# ML estimates for possibly hypothetical materials (not first-principles results)

When SiO2-TiO2 glass (molar ratio 89:11) is calculated with ML-r2SCAN with HSE06's shift (remark: a learned potential made the glass; this method failed a lab check), the predicted Tauc gap is 5.19 eV.
We ran ML-r2SCAN+rVV10 on orthorhombic AlTlInF7 in Immm and found that its bulk modulus B is 62 GPa.
We ran ML-r2SCAN+rVV10 on monoclinic CaBiAgSe3 in P2_1/m and found that its me* is 0.34 m0.
We ran ML-r2SCAN+rVV10 on La2SiSb3Au in P-4m2 and found that its formation energy from the elements is -0.83 eV atom⁻¹.
We ran ML-r2SCAN+rVV10 with HSE06 band edges on K(110) on Ti-ended CaTiO3(010) (orthorhombic perovskite structure) and found that its n-type Schottky barrier is -0.10 eV.
When Al–Si–O–N glass (23.3 at.% Al, 18.3 at.% Si, 32.1 at.% O and 26.3 at.% N) is calculated with ML-r2SCAN+rVV10 (remark: a learned potential made the glass), the formation energy per atom (E_form) is -2.19 eV atom⁻¹.
We ran ML-r2SCAN+rVV10 on CoNH glass (atomic ratio Co:N:H = 23:69:8, ρ = 1.862 g/cm³) (remark: a learned potential made the glass) and found that its elastic modulus is 75 GPa.
We ran ML-r2SCAN+rVV10 on trigonal PaAl3Zn2P2S6 in P3 (remark: without LO-TO splitting) and found that its highest-frequency Γ mode without LO–TO splitting is 489 cm^-1.